# Output of a DFT surrogate for possibly hypothetical materials (not calculations)

formula	symmetry	method	result
C8Ag6O5Zn	Pca21	ML-r²SCAN+rVV10 shifted to the HSE06 gap	Δn(589 nm) 0.241
AuI(001) (P4₂/ncm)/SiC(100) (F-43m) heterointerface, coincidence cell 2	-	ML-r²SCAN+rVV10 with HSE06 band edges	conduction band step from SiC to AuI 1.16 eV